Estimated by a model fitted to DFT

| Crystal | Theory | Remark | Result |
|---|---|---|---|
| CaAg(010) deposited on Al(111) | ML-r2SCAN+rVV10 | - | work of separation per unit area 1.5 J/m2 |
| corundum-type Ga₂O₃(112̄0) with an Ag(111) overlayer | ML-r2SCAN+rVV10 | this method failed a lab check: a work of adhesion's change between two substrates | interface separation energy 0.9 J/m2 |
| TiIr₃(111) deposited on LuIr₂(111) | ML-r2SCAN+rVV10 | - | work of separation per unit area 5 J/m2 |
| Fm-3m PrH2(111) on I-42d CuGaSe2(101) | ML-r2SCAN+rVV10 | this method failed a lab check: work of separation | work of separation per unit area 1.3 J/m2 |
| Cr(100) deposited on VNi₃(101) | ML-r2SCAN+rVV10 | - | work of separation per unit area 4.5 J/m2 |
| corundum-type Ga₂O₃(0001) with a Na(110) overlayer | ML-r2SCAN+rVV10 | this method failed a lab check: a work of adhesion's change between two substrates | interface separation energy 1.5 J/m2 |
| NaCl(110) deposited on AgCoO₂(101̄0) | ML-r2SCAN+rVV10 | - | work of separation per unit area 0.5 J/m2 |
| V₃Ge(100) deposited on LaSb(100) | ML-r2SCAN+rVV10 | - | work of separation per unit area 2.4 J/m2 |
| YRh₂(110) deposited on Sr₃SnO(110) | ML-r2SCAN+rVV10 | - | work of separation per unit area 2 J/m2 |
| NiSi₂(110) deposited on AlB2-type YSi₂(112̄0) | ML-r2SCAN+rVV10 | - | work of separation per unit area 1.5 J/m2 |
| NiSb₂(010) deposited on TaO₂(100) | ML-r2SCAN+rVV10 | - | work of separation per unit area 0.9 J/m2 |
| Cu(100) deposited on Rb₂O(110) | ML-r2SCAN+rVV10 | this method failed a lab check: work of separation | work of separation per unit area 0.9 J/m2 |
| Ti₃AlC₂(0001) deposited on GdScO₃(100) | ML-r2SCAN+rVV10 | this method failed a lab check: work of separation | work of separation per unit area 2.7 J/m2 |
| HfRu(100) deposited on Ba₂PbO₄(001) | ML-r2SCAN+rVV10 | this method failed a lab check: work of separation | work of separation per unit area 3.3 J/m2 |
| NiSb₂(101) deposited on KBr(100) | ML-r2SCAN+rVV10 | this method failed a lab check: work of separation | work of separation per unit area 0.3 J/m2 |
| KHoS₂(0001) deposited on SrGa₂Te₄(110) | ML-r2SCAN+rVV10 | - | work of separation per unit area 0.5 J/m2 |